Machine-learning estimates, not calculations

ML-r²SCAN+rVV10 run on cubic dititanium carbide (100)/cubic zinc gallate (100) interface (remark: this method failed a lab check: work of separation) finished: work of separation per unit area = 3.53 J/m2
ML-r²SCAN+rVV10 run on hexagonal NbAu2(11-20)/trigonal silver subfluoride (10-10) interface finished: work of separation per unit area = 2.3 J/m2
ML-r²SCAN+rVV10 run on cubic LaPb3(100)/cubic zirconium carbide (100) interface finished: work of separation per unit area = 2.14 J/m2
ML-r²SCAN+rVV10 run on orthorhombic Ta5B6(010)/tetragonal pentamolybdenum trisilicide (101) interface finished: work of separation per unit area = 5.47 J/m2